Formula	Symmetry	Case	Method	Remark	Result
R3m GeTe(11-20) on F-43m InSb(110)	-	-	ML-r2SCAN+rVV10 with HSE06 band edges	-	VBO (GeTe − InSb) 0.15 eV
1L MoSi2N4 contacted by HfN(100)	-	-	ML-r2SCAN+rVV10 with HSE06 band edges	this method failed a lab check	electron Schottky barrier -0.15 eV
CdSe/Al0.375Ga0.625Sb on InAs0.5625P0.4375(001)	-	-	ML-HSE06 with spin–orbit coupling	this method failed a lab check	VBO (CdSe − Al0.375Ga0.625Sb) -1.42 eV
Be2Co3IrS8	R-3m	-	ML-r²SCAN	-	shear modulus μ 75 GPa
monoclinic gadolinium zirconium technetium oxide (Gd2Zr5Tc3O19)	P21/c, monoclinic	at 300 K	ML-r²SCAN	-	isotopically pure lattice thermal conductivity 2.92 W/(m K)
Cu2CdSiS4(010) covered by HfW2(111)	-	-	ML-r2SCAN+rVV10 with HSE06 band edges	this method failed a lab check	electron Schottky barrier 1.14 eV
tetragonal indium telluride (InTe3)	P-421m, tetragonal	(001) slab	an ML model of the study of adsorption in HSE06+D4 (starting from r2SCAN's structures)	-	HSE06-D4 adsorption energy of OH 1.19 eV
cubic rhodium copper germanide (Rh3Cu3Ge4)	Im-3m, cubic	-	ML-r²SCAN	-	B0 164 GPa
monoclinic sodium tantalum oxide (NaTa3O8)	C2/c, monoclinic	-	ML-r²SCAN	-	ε∞ 4.59
tetragonal yttrium hafnium mercury telluride (Y5Hf5Hg2Te8)	I-4, tetragonal	-	ML-r²SCAN	-	ρ(300 K) 88 μΩ·cm
tetragonal silver calcium indium selenide (AgCa2InSe4)	I-42m, tetragonal	Se-site P (P_Se), in the growth that favours it most	ML-r2SCAN+rVV10 with HSE06 band edges	further charges may be stable	formation energy for EF in the middle of the band gap 2.13 eV
rhombohedral C6Sb3N	R3m, rhombohedral	-	ML-HSE06+D3	-	formation enthalpy 0.26 eV/atom
Dy3GaSn4	P-6	-	ML-GGA-PBEsol	-	ρ(300 K) 30.6 μΩ·cm
La2HoTi2VC5	I-4m2	-	ML-revTPSS	4f levels left out	predicted bandgap 0.00 eV
monoclinic calcium manganese beryllium phosphide (CaMnBeP2)	P21/c, monoclinic	-	ML-r2SCAN+rVV10	-	conduction-band effective mass 0.79 m_0
monoclinic potassium lanthanum cerium sulfide (K3LaCe2S6)	C2/m, monoclinic	-	ML-r2SCAN+rVV10	-	static relative permittivity 11.4
orthorhombic strontium scandium aluminum nitride (Sr3ScAlN4)	Pnna, orthorhombic	-	ML-r²SCAN	-	effective mass (holes) 2.39 m_0
NiAl(110) on MgF2(100) (rutile structure)	-	-	ML-r2SCAN+rVV10 with HSE06 band edges	-	electron Schottky barrier 2.65 eV
triclinic CdSc2Li2GeTe2Se5	P-1, triclinic	-	ML-r2SCAN+rVV10	-	conduction-band effective mass 0.72 m_0
Rh2Sn on SiGe(001)	-	-	ML-r2SCAN with HSE06 band edges	this method failed a lab check	electron Schottky barrier 0.78 eV
monoclinic zinc aluminum arsenide (Zn9Al4As11)	Pm, monoclinic	-	ML-r2SCAN+rVV10	-	formation enthalpy -0.31 eV/atom
trigonal Ti9LiC12Sb6	P-31m, trigonal	-	ML-r²SCAN	-	B0 79 GPa
ZrMo2O8(001) covered by Pd3S(110)	-	-	ML-r2SCAN+rVV10 with HSE06 band edges	this method failed a lab check	electron Schottky barrier 0.60 eV
orthorhombic barium yttrium sulfide (BaY2S4)	Pnma, orthorhombic	(210) slab, from the bulk band edges	ML-HSE	-	ionization potential 5.85 eV